Task: estimate the ML-r2SCAN+rVV10 result for a film of monoclinic BiO2(001) on tetragonal SnO2(110).
Answer: interfacial dipole -1.29 eV

Q: What does ML-r2SCAN+rVV10 give for a film of cubic CuBr(110) on orthorhombic Ca2Si(011)?
A: The interfacial dipole is 1.91 eV.

Q: What does ML-r2SCAN+rVV10 give for I41md NbAs(001) on F-43m AlAs(110)?
A: The interfacial dipole is -0.66 eV.

Q: What does ML-r2SCAN+rVV10 give for I-42d CaGeN2(100) on Fd-3m Si(110)?
A: The interfacial dipole is -1.15 eV.

Q: What does ML-r2SCAN+rVV10 give for a film of cubic Na2S(110) on cubic CaS(100), coincidence cell 2?
A: The interfacial dipole is -0.10 eV.

Task: estimate the ML-r2SCAN+rVV10 result for a film of cubic InTe(111) on tetragonal CuAlS2(101), coincidence cell 2.
Answer: interfacial dipole -0.72 eV

Task: estimate the ML-r2SCAN+rVV10 result for a film of cubic InP(110) on cubic ZnAl2O4(100).
Answer: interfacial dipole -1.11 eV

Q: What does ML-r2SCAN+rVV10 give for a film of orthorhombic SrSn(010) on cubic Bi4Ge3O12(110)?
A: The interfacial dipole is -2.05 eV.

Q: What does ML-r2SCAN+rVV10 give for a film of rhombohedral KDyS2(10-11) on 4H SiC(10-10), coincidence cell 2?
A: The interfacial dipole is -1.90 eV.

Task: estimate the ML-r2SCAN+rVV10 result for P-3m1 Sm2O2S(0001) on F-43m YPtSb(110), fit 2.
Answer: interfacial dipole -0.68 eV

Q: What does ML-r2SCAN+rVV10 give for a film of tetragonal ScPO4(100) on hexagonal MnTe(0001)?
A: The interfacial dipole is -0.07 eV.

Task: estimate the ML-r2SCAN+rVV10 result for a film of orthorhombic Cu3Sn(100) on orthorhombic ZrO2(100).
Answer: interfacial dipole 0.11 eV

Task: estimate the ML-r2SCAN+rVV10 result for a film of rhombohedral NdAlO3(0001) on orthorhombic AlGaN2(010) [wurtzite (10-10)].
Answer: interfacial dipole -1.00 eV

Task: estimate the ML-r2SCAN+rVV10 result for a film of HfO2(001) [Pbca] on cubic Rb2O(110), coincidence cell 4.
Answer: interfacial dipole 3.61 eV

Task: estimate the ML-r2SCAN+rVV10 result for a film of hexagonal Ru(0001) on cubic GaAs(110).
Answer: interfacial dipole 0.84 eV

Task: estimate the ML-r2SCAN+rVV10 result for a film of cubic Cu3TaTe4(110) on cubic Cu2O(110).
Answer: interfacial dipole -0.19 eV

Task: estimate the ML-r2SCAN+rVV10 result for a film of orthorhombic BaSiO3(001) on rhombohedral MoS2(0001).
Answer: interfacial dipole -0.32 eV

Q: What does ML-r2SCAN+rVV10 give for a film of tetragonal AlInP2(100) [zincblende (110)] on cubic TbN(100)?
A: The interfacial dipole is 2.08 eV.

Task: estimate the ML-r2SCAN+rVV10 result for a film of rhombohedral NaErS2(10-14) on orthorhombic YCuS2(100).
Answer: interfacial dipole -1.00 eV

Q: What does ML-r2SCAN+rVV10 give for C2/m Al2O3(100) on Pbca ZnAs(001)?
A: The interfacial dipole is -0.15 eV.

Task: estimate the ML-r2SCAN+rVV10 result for a film of monoclinic HfO2(111) on cubic ScF3(100).
Answer: interfacial dipole -1.33 eV

Q: What does ML-r2SCAN+rVV10 give for a film of orthorhombic GeSe(100) on cubic BP(110)?
A: The interfacial dipole is -1.09 eV.

Task: estimate the ML-r2SCAN+rVV10 result for Im-3m Ta(110) on Pnma Rb2ZnCl4(001).
Answer: interfacial dipole 2.53 eV

Task: estimate the ML-r2SCAN+rVV10 result for a film of hexagonal NbN(10-10) on orthorhombic Cu2CdSiS4(010).
Answer: interfacial dipole 0.26 eV